{"formula": "BaMo3Nd2O17Sn2", "sg": "C2/c", "case": "O–Mo antisite pair, charge: 0", "xc": "ML-r2SCAN", "energy to exchange two nearby atoms [eV]": 8.08}
{"formula": "Ag3AuGe12Ir16Sc8", "sg": "P-4m2", "case": "Au–Ge antisite pair, charge: 0", "xc": "ML-r2SCAN", "energy to exchange two nearby atoms [eV]": 0.46}
{"formula": "Nb5Pb3B (niobium lead boride)", "sg": "P63/mcm", "case": "B–Pb antisite pair, charge: 0", "xc": "ML-r2SCAN", "energy to exchange two nearby atoms [eV]": 3.09}
{"formula": "Ni7S2Sc7Se2Zn4", "sg": "Imm2", "case": "Zn–S antisite pair, charge: 0", "xc": "ML-r2SCAN", "energy to exchange two nearby atoms [eV]": 1.96}
{"formula": "Sc3C4", "sg": "Immm", "case": "C and Sc on each other's sites, charge: 0", "xc": "ML-r2SCAN", "energy to exchange two nearby atoms [eV]": 7.29}
{"formula": "Be3ZnSe4 (beryllium zinc selenide)", "sg": "P-43m", "case": "Be–Zn antisite pair, charge: 0", "xc": "ML-r²SCAN+rVV10", "energy to exchange two nearby atoms [eV]": -0.08}
{"formula": "GeSbSe", "sg": "C2/m", "case": "Sb–Se antisite pair, charge: 0", "xc": "ML-r²SCAN+rVV10", "energy to exchange two nearby atoms [eV]": 0.75}
{"formula": "Mn2CrO4", "sg": "Cc", "case": "Cr and Mn on each other's sites, charge: 0", "xc": "ML-r²SCAN+U", "energy to exchange two nearby atoms [eV]": 0.48}
{"formula": "Y-Ti-Al-Fe compound YTi2Al4Fe2", "sg": "P-42m", "case": "Fe–Y antisite pair, charge: 0", "xc": "ML-r2SCAN", "energy to exchange two nearby atoms [eV]": 3.02}
{"formula": "Zr-Mn-Sn compound ZrMnSn2", "sg": "Immm", "case": "Mn–Sn antisite pair, charge: 0", "xc": "ML-r2SCAN", "energy to exchange two nearby atoms [eV]": 1.43}
{"formula": "Lu2N2O9Zn2", "sg": "P1", "case": "Lu–Zn antisite pair, charge: 0", "xc": "ML-r2SCAN", "energy to exchange two nearby atoms [eV]": 1.54}
{"formula": "Mn-Fe-Sn compound Mn12Fe6Sn", "sg": "I4/mmm", "case": "Fe–Mn antisite pair, charge: 0", "xc": "ML-r2SCAN", "energy to exchange two nearby atoms [eV]": -0.24}
{"formula": "BiNiO3 (bismuth nickel oxide)", "sg": "P21/c", "case": "Bi–Ni antisite pair, charge: 0", "xc": "ML-r²SCAN+U", "energy to exchange two nearby atoms [eV]": 1.90}
{"formula": "CuTa2O6 (copper tantalum oxide)", "sg": "P21/c", "case": "Cu–Ta antisite pair, charge: 0", "xc": "ML-r2SCAN", "energy to exchange two nearby atoms [eV]": 1.67}
{"formula": "As2Li8Po", "sg": "Immm", "case": "Li–Po antisite pair, charge: 0", "xc": "ML-r²SCAN+rVV10", "energy to exchange two nearby atoms [eV]": 3.40}
{"formula": "Pt-Al compound PtAl", "sg": "Pm-3m", "case": "Al–Pt antisite pair, charge: 0", "xc": "ML-r2SCAN", "energy to exchange two nearby atoms [eV]": 2.29}